tetragonal Rb4Cl2O (I4/mmm) -> ML-estimated c-axis lattice constant: 10.65 Å
So the ML-estimated lattice constant c of tetragonal Sr0.15Eu0.85IrGe3 (I4mm) is 11.07 ångströms.
rhombohedral CsBS2 [R-3c] has an ML-estimated lattice parameter c that is 7.78 Angstrom.